crystal; symmetry; theory; formation energy per atom [eV per atom]
Th5N4H8; C2/m, monoclinic; ML-r²SCAN; -1.14
Sr2AuP; R-3m, rhombohedral; ML-r²SCAN+rVV10; -1.00
Ba2Pd6PtSi; C2/m, monoclinic; ML-r²SCAN; -0.62
HNO3; P212121, orthorhombic; ML-HSE06+D3; -0.39
Se4Cd2Al3; Amm2, orthorhombic; ML-r²SCAN; -0.75
La3AgSnS7; P63, hexagonal; ML-r²SCAN+rVV10; -1.78
Ti3Al5ZnFe2Au7; R-3m, rhombohedral; ML-GGA-PBEsol; -0.40
MnAg4Cu3; I4/mmm; ML-r²SCAN; 0.08